{"compound": "a-Si0.73Al0.27O1.093N0.514", "method": "ML-HSE06", "remark": "a learned potential made the glass", "predicted energy gap including band tails [eV]": 4.7}
{"compound": "lead(111) on top of hafnium nitride (110) (rock salt type)", "method": "ML-r²SCAN+rVV10", "remark": "this method failed a lab check", "work of separation [J/m^2]": 1.9}
{"compound": "amorphous 31.6La2O3-61.8SiO2-6.6MgO (mol%)", "method": "ML-r²SCAN", "remark": "a learned potential made the glass", "energy of formation [eV per atom]": -3.4}
{"compound": "N in Al at 400 K", "method": "ML-r²SCAN", "free energy of solute segregation to grain boundaries [eV]": -0.4}
{"compound": "PdGeO4", "space_group": "C2/m", "system": "substitutional Al impurity at the Ge site (Al_Ge)", "method": "ML-r²SCAN+rVV10 with HSE06 band edges", "remark": "further charges may be stable", "(0/-) charge transition level above the VBM [eV]": 1.2}
{"compound": "amorphous 89.5SiO2-10.5Al2O3 (mol%)", "method": "ML-r²SCAN", "remark": "a learned potential made the glass", "energy of formation [eV per atom]": -2.9}
{"compound": "film of crystalline V3Ru on zirconia", "method": "ML-r²SCAN", "remark": "a learned potential made the glass", "work of separation with slabs frozen at the interface geometry [J/m^2]": 3.6}
{"compound": "nickel(111) on top of platinum silicide (111) (MnP type)", "method": "ML-r²SCAN+rVV10", "remark": "this method failed a lab check", "work of separation [J/m^2]": 3.5}
{"compound": "monopotassium phosphate", "space_group": "Cc", "system": "neutral H vacancy (V_H), H-rich conditions", "method": "ML-r²SCAN", "ΔEf [eV]": 3.4}
{"compound": "zinc sulfide (001)/LaPd5 interface", "method": "ML-r²SCAN", "interfacial energy [J/m^2]": -0.3}
{"compound": "magnesium fluoride (110)/AlGaN2(110) [wurtzite (10-10)], lattice match 2", "method": "ML-r²SCAN+rVV10 with HSE06 band edges", "VBM of MgF2 relative to AlGaN2 [eV]": -4.3}
{"compound": "platinum(100)/ML hafnium diselenide", "method": "ML-r²SCAN+rVV10 with HSE06 band edges", "remark": "this method failed a lab check", "Ec − EF at the interface [eV]": 0.5}
{"compound": "Cd2GeTe4", "space_group": "P-3m1", "system": "(10-16) surface", "method": "ML-r²SCAN+rVV10", "electron work function [eV]": 5.2}
{"compound": "Bi2CaBa2", "space_group": "Cmc2_1", "system": "substitutional K impurity at the Ba site (K_Ba)", "method": "ML-r²SCAN+rVV10 with HSE06 band edges", "remark": "further charges may be stable", "(+/0) charge transition level above the VBM [eV]": 0.0}
{"compound": "Tl2InSe3 (20-1) surface", "space_group": "C2/m", "method": "an ML model of the study of adsorption in HSE06 (starting from r²SCAN's structures)", "adsorption energy E_ads of CO calculated with the HSE06 hybrid functional [eV]": 0.0}
{"compound": "amorphous 41.1Al2O3-45SiO2-14La2O3 (mol%)", "method": "ML-r²SCAN", "remark": "a learned potential made the glass", "static dielectric constant": 10}
{"compound": "AgRhBaH6", "space_group": "F-43m", "method": "ML-r²SCAN", "static εr": 13}
{"compound": "K0.5Ag0.5TaO3/strontium stannate, pseudomorphic on SrTiO3(001)", "method": "an ML model of a dielectric-dependent hybrid + SOC", "remark": "this method failed a lab check", "VBM of K0.5Ag0.5TaO3 relative to SrSnO3 [eV]": 0.9}
{"compound": "ordered Zr0.25Ti0.75Si", "space_group": "Pm", "method": "ML-r²SCAN", "formation enthalpy [eV per atom]": -0.8}
{"compound": "PtFrIO6", "space_group": "P312", "method": "ML-r²SCAN", "predicted VBM–CBM gap [eV]": 2.4}
{"compound": "Y3GaO6(110) covered by PaAs(100), lattice match 2", "method": "ML-r²SCAN+rVV10", "remark": "this method failed a lab check", "work of separation [J/m^2]": 1.2}
{"compound": "antimony in nickel at 500 K", "method": "ML-r²SCAN", "free energy of solute segregation to grain boundaries [eV]": -0.8}
{"compound": "AlInAs2(001) [zincblende (100)] covered by chromium antimonide (10-10)", "method": "ML-r²SCAN+rVV10", "remark": "this method failed a lab check", "work of separation [J/m^2]": 0.9}
{"compound": "Ag3K2S2I (10-17) surface", "space_group": "R-3m", "method": "ML-r²SCAN", "ionization potential (IP) [eV]": 4.6}
{"compound": "Au5Sn4", "space_group": "I4/m", "method": "ML-PBEsol + SOC", "room-temperature resistivity [uOhm cm]": 29}
{"compound": "Ga12HgRb4Sb6P4", "space_group": "R-3", "method": "ML-HSE06", "predicted VBM–CBM gap [eV]": 0.7}
{"compound": "GaSr2BaO4F", "space_group": "I4/mcm", "system": "substitutional Sn impurity at the Ga site (Sn_Ga)", "method": "ML-r²SCAN with HSE06 band edges", "remark": "further charges may be stable", "(+/0) charge transition level above the VBM [eV]": 4.2}
{"compound": "Sc3WO6", "space_group": "R3", "system": "O vacancy", "method": "ML-r²SCAN with HSE06 band edges", "remark": "further charges may be stable", "(0/-) charge transition level above the VBM [eV]": 2.5}
{"compound": "PtHg2GaVO8", "space_group": "C2", "method": "ML-r²SCAN", "effective hole mass [m_0]": 2.9}
{"compound": "CePd5P (001) surface", "space_group": "P4/mmm", "method": "ML-r²SCAN", "adsorption energy E_ads of Cl at the r2SCAN level [eV]": -1.4}
{"compound": "tantalum monoboride (010)/Cu2MgSiS4(110) interface", "method": "ML-r²SCAN+rVV10 with HSE06 band edges", "remark": "this method failed a lab check", "Ec − EF at the interface [eV]": 1.6}
{"compound": "Si0.8Y0.2O1.38N0.35/ML molybdenum disulfide interface", "method": "ML-r²SCAN with hybrid band edges", "remark": "a learned potential made the glass; this method failed a lab check", "conduction band offset (Si0.8Y0.2O1.38N0.35 minus MoS2) [eV]": 2.6}